Estimates only: a machine-learned model predicted what each named method would give, and no value below is a calculation or measurement. Some random noise has been added.

Based on ML-estimated r2SCAN, the relaxed separation work (lower of the values for leaving the impurity on the film or on the substrate) for the Ru(0001)/Nb2O5(111) (B-type pentoxide structure) junction incorporating Zr at an areal density of 7.9 nm^-2 (remark: not checked against measurements) is estimated at 2.96 J/m2.
[ML-estimated r2SCAN] The interface segregation energy (lowest-energy interface site minus semiconductor bulk site) for Cu at an interstitial site at the interface of Hf on Si(001) (remark: an idealized interface) is -1.7 eV.
This section concerns the Sn(100)/PtSi(111) (MnP structure) junction incorporating Mg at a dose of 5.3e14 cm^-2 (remark: not checked against measurements), whose relaxed work of separation (impurity left on the energetically preferred surface) in ML-estimated r2SCAN is 1.29 J/m2.
Modelling In occupying one Ge site where HfSi2 (C49) meets Ge(110) (remark: an idealized interface) with ML-estimated r2SCAN, one finds that the minimum segregation energy (interface minus semiconductor interior, at the most favourable site) is about -0.9 eV.
For reference, the ML-estimated HSE06 pair binding energy for a pair of adjacent defects in silicon comprising the Bi_Si substitutional defect and Co substituting for Si (remark: all defects neutral) is about 1.5 eV.
The neutral-pair binding energy obtained with ML-estimated HSE06 for Na at an interstitial site with one Ag atom in an interstitial position as its nearest neighbour in bulk 2H-WSe2 is 0.8 eV.
Note on vanadium at an interstitial site located at the SiGe(001)/amorphous Hf0.7Al0.3O1.59N0.18 boundary (remark: an idealized interface; a learned potential made the glass): energy of segregation (dopant at the optimal interface site minus dopant in the semiconductor) with ML-estimated r2SCAN is -0.21 eV.
Note that the ML-estimated r2SCAN segregation energy per dopant atom for amorphous Lu0.8Nb0.2O1.7 on Ge(001) with the S_Ge substitutional defect at the interface (remark: an idealized interface; a learned potential made the glass) is -1.2 eV.
Next is the nearest-neighbour configuration of Ge at a site normally held by La and the O vacancy in La2O3, where ML-estimated HSE06 puts the binding energy (neutral pair relative to its separate neutral parts, positive if bound) at 1.49 eV.
The ML-estimated HSE06 number for the pairing energy (isolated neutral defects minus neutral pair, positive if bound) of rock-salt MgO containing a single Au interstitial and Br at a site normally held by O as nearest neighbours is about 3.1 eV.
The segregation energy obtained with ML-estimated r2SCAN for an interstitial Cu atom at the plane of contact between Al and Ge(001) (remark: an idealized interface) is -2.2 eV.
Turning to Cu(111) in contact with RuO2(110) (rutile structure) across an interface containing C at a dose of 7.7e14 cm^-2 (remark: this method has passed no lab check, and failed one on pairs that react), the ML-estimated r2SCAN+rVV10 film-substrate work of separation (including relaxation, with the impurity remaining on the surface where it is more stable) amounts to 2.0 J/m².
The neutral complex binding energy obtained with ML-estimated HSE06 for an interstitial vanadium atom next to the Si-on-Ca substitution in CaF2 is 0.8 eV.
Applied to La2SiO5(-101) (X1 oxyorthosilicate structure) coated with W(110), with a sheet density of 9.7e14 F atoms per cm² at the boundary (remark: not checked against measurements), ML-estimated r2SCAN gives the relaxed separation energy per unit area as 0.9 J/m².
